# Properties predicted by machine learning for possibly hypothetical materials (not first-principles results)

[ML-r²SCAN+rVV10 with HSE06 band edges] ML ZrNCl/RhTe2 (remark: this method failed a lab check): E_c − E_F at the interface = 0.50 eV
[ML-DFT-r2SCAN] crystalline Ni3Hf on top of a-Al2O3, with 4.5 interfacial O atoms per nm² (remark: a learned potential made the glass; this method failed a lab check): effective workfunction Φ_eff = 4.31 eV
[ML-r²SCAN+rVV10] ML PdSe2/NbS2: work of adhesion W_adh for rigid separation = 0.33 J m⁻²
[ML-DFT-r2SCAN] Hf3W on top of a-ZrO2 (remark: a learned potential made the glass; this method failed a lab check): effective workfunction Φ_eff = 3.69 eV
[ML-r²SCAN+rVV10] two-layer WSe2 (remark: this method failed a lab check): separation work = 0.350 J m⁻²
[ML-DFT-r2SCAN] La2NS(31-2) surface [C2/m]: electron work function = 1.81 eV
[ML-r²SCAN+rVV10 with HSE06 band edges] NbIr3(110)/CaMg2N2(0001) (remark: this method failed a lab check): E_c − E_F at the interface = 1.81 eV
[ML-DFT-r2SCAN] Hg2ZnH6(131) surface [Cmce]: valence band maximum below the vacuum level = 5.90 eV
[ML-DFT-r2SCAN] PdSn4/InAs(110): interfacial energy γ = 0.53 J m⁻²
[ML-RPBE] Mg2GaSiNi2(107) surface [I4mm]: energy of adsorption of OOH (GGA-RPBE) = 2.42 eV
[ML-DFT-r2SCAN] AgTa(PO4)2 [C2/m] (remark: without LO-TO splitting): highest-frequency Γ mode without LO–TO splitting = 1277 cm^-1
[ML-DFT-r2SCAN] Li3Sr2YbBiSb2(140) surface [Amm2]: valence band maximum below the vacuum level = 2.64 eV
[ML-DFT-r2SCAN] MnAl2Ge2 [P-3m1]: intrinsic resistivity at 300 K = 38.0 μΩ·cm
[ML-DFT-r2SCAN] CaAu5 on SiGe(110): interfacial energy γ = 0.34 J m⁻²
[ML-r²SCAN+U] Sr3VSi2Cl8 [P-3m1]: electron band mass = 1.19 m_e
[ML-r²SCANh] RaTa2O6 [C2] (remark: without LO-TO splitting): highest-frequency Γ mode without LO–TO splitting = 891 cm^-1